The following values are all machine-learning estimates of the named functional's results, rather than calculations or measurements. Some random noise has been added.

For substitutional C on the Si site at an interface site in the NbGe2 (CrSi2 type)/Si(111) stack (remark: an idealized interface), the estimated DFT-r2SCAN solute segregation energy (energy with the dopant at its preferred interface site less that with it in the semiconductor) is -0.3 eV.
With exchange and correlation described by estimated DFT-r2SCAN, the dopant segregation energy (positive if the dopant prefers the semiconductor interior to every interface site) for a single Zn atom replacing Si placed at the Sc3Si5-on-SiGe(110) interface (remark: an idealized interface) is -1.0 eV.
Next is Be on the Si sublattice at the interface of HfN on Si(111) (remark: an idealized interface), where estimated DFT-r2SCAN puts the interface segregation energy (referenced to the dopant inside the semiconductor, negative if the best interface site attracts it) at about -1.49 eV.
The segregation energy (final minus initial energy as the dopant leaves the semiconductor interior for the best interface site) for an extra W atom between lattice sites placed at the NbSi2-on-SiGe(110) interface (remark: an idealized interface), according to estimated DFT-r2SCAN, is -3.2 eV.
Applied to the H_i defect at the interface of Ta0.7Ga0.3O2.2 on Si(001) (remark: an idealized interface; a learned potential made the glass), estimated DFT-r2SCAN gives the segregation energy (negative when the best interface site is more stable than a site inside the semiconductor) as about -1.8 eV.
If you need the dopant segregation energy for Sn substituting for Si at the boundary between Si(110) and a film of Ca (remark: an idealized interface), estimated DFT-r2SCAN gives about -0.6 eV.
